Compound	Space group	Theory	Onset of direct absorption at 1 per μm [eV]
ScInCrF6	C2	ML-r2SCAN+U shifted to the HSE06 gap	4.05